Within ML-HSE06 + spin-orbit coupling, In0.125Ga0.875Sb/Al0.6875Ga0.3125Sb on In0.3125Ga0.6875As(001) (remark: this method failed a lab check) is found to have a hole barrier from the first layer into the second of 0.4 eV.
The interchange of one Ag atom and one Al atom in AgAlS<sub>2</sub> (I-42d, No. 122) (charge: 0) was studied in ML-r2SCAN, where its energy to exchange two nearby atoms equals 2.1 eV.